Read every value below as a machine-learned estimate of what the stated method would give, not as a calculation or measurement. Some random noise has been added.

According to ML-DFT-HSE06, the complex binding energy (positive means attraction) for neutral defects for a nearest-neighbor Si_O–Si_O pair in corundum (Al₂O₃) equals 2.36 eV.
ML-DFT-r2SCAN predicts the segregation energy (energy change on moving the dopant from inside the semiconductor to its most stable interface site) for amorphous Al2O3 on Si(001) with substitutional magnesium on the Si site at the interface (remark: an idealized interface; a learned potential made the glass) to be -3.0 eV.
In the ML-DFT-HSE06 description of a carbon interstitial defect complexed with a nitrogen interstitial defect in cuprite (Cu2O), the binding energy for neutral defects (energy released on pairing) is 3.0 eV.
For Ta(110) in contact with tetragonal zirconia-structured ZrO2(001) across an interface containing 7.7e14 atoms/cm² of hydrogen (remark: not checked against measurements), the relaxed work of separation at the ML-DFT-r2SCAN level of theory is 1.34 J/m2.
When a complex of As incorporated on the C sublattice and W incorporated on the Si sublattice in 3C-carborundum is treated with ML-DFT-HSE06, the binding energy (positive if they attract) (between neutral defects) is 2.0 eV.
ML-DFT-r2SCAN relaxed work of separation (impurity left on the energetically preferred surface) for Sn(100) deposited over 1.2e15 atoms/cm² of nitrogen on NbN(001) (remark: not checked against measurements): 0.13 J/m2.
Within ML-DFT-r2SCAN, the separation energy per unit area (after relaxation, impurity kept on the side that minimizes the energy) for the W(110)/TaN-terminated Ta2N(10-11) boundary decorated with sulfur at a coverage of 3/4 ML (remark: not checked against measurements) comes to about 1.3 J/m2.
Within ML-DFT-r2SCAN, the best-site segregation energy (interface minus semiconductor interior) for one oxygen atom in an interstitial position where Ru meets Ge(001) (remark: an idealized interface) comes to about -1.2 eV.
Going by ML-DFT-r2SCAN, the energy of segregation (dopant at the optimal interface site minus dopant in the semiconductor) for platinum at an interstitial site at the boundary between Si(110) and a film of ScAl3 (remark: an idealized interface) should be -2.7 eV.
Density functional theory with ML-DFT-r2SCAN puts the segregation energy (energy change on moving the dopant from inside the semiconductor to its most stable interface site) for boron substituting for Si where amorphous SixGe1−xO2 (x = 0.9) meets Si(001) (remark: an idealized interface; a learned potential made the glass) at -0.22 eV.
Q: What is the ML-DFT-HSE06 binding energy (positive if they attract) (between neutral defects) for the Co_Mg–C_i center in MgO? A: 5.3 eV.
System: zirconium replacing silicon paired with aluminum replacing germanium in zincblende SiGe (ordered alloy phase); functional: ML-DFT-HSE06; binding energy Eb (neutral defects, positive = bound): 0.6 eV.
Here the complex binding energy for neutral defects (energy released on pairing) for the complex formed by a Mn substitutional on B and the H interstitial in hexagonal boron nitride is given by ML-DFT-HSE06 as 2.0 eV.
Our ML-DFT-HSE06 estimate of the binding energy of the complex (neutral defects, positive means attraction) for O on Si's site next to interstitial Ag in diamond cubic Si (Fd-3m) is 2.3 eV.
Note on the Hf–Cu complex (Hfᵢ–Cu_Zn) in ZnTe (zinc telluride): binding energy (positive if they attract) (between neutral defects) with ML-DFT-HSE06 is 2.7 eV.
Modelling an interface between TiC and Si(111) containing the zirconium interstitial (remark: an idealized interface) with ML-DFT-r2SCAN, one finds that the solute segregation energy (energy with the dopant at its preferred interface site less that with it in the semiconductor) is -2.1 eV.
